# Predictions of a model fitted to DFT for possibly hypothetical materials

Crystal  Symmetry  Case  Method  Remark  Result
CuAu(101) on HfO2(001) (tetragonal zirconia structure)  -  -  ML-r2SCAN+rVV10  this method failed a lab check  work of separation 0.78 J/m²
amorphous Te0.45Sr0.36Hf0.19O1.64  -  -  ML-r2SCAN+rVV10  a learned potential made the glass  density 5.71 g/cm³
Tl3MoF6  P-3m1  neutral F vacancy, F-rich  ML-r2SCAN+U  -  defect formation energy 4.87 eV
ordered Ga0.5Al0.5Sb0.75As0.25  #5  -  ML-r2SCAN  -  electronic permittivity by r2SCAN 11.8
monolayer PdS2 on Cr(110)  -  -  ML-r2SCAN+rVV10 with HSE06 band edges  this method failed a lab check  electron barrier 1.13 eV
InAs0.1875P0.8125/MgS0.4375Se0.1875Te0.375 on InP(001)  -  -  ML-HSE06 + SOC  this method failed a lab check  hole barrier from the first layer into the second 0.58 eV
O2W  #14  (11-1) facet  ML-r2SCAN  -  surface energy 1.76 J/m2
In0.0625Ga0.9375As0.6875P0.3125/GaAs0.125P0.625Sb0.25 interface on a (001) Si0.75Ge0.25 substrate  -  -  ML-HSE06 + SOC  this method failed a lab check  hole barrier from the first layer into the second -0.23 eV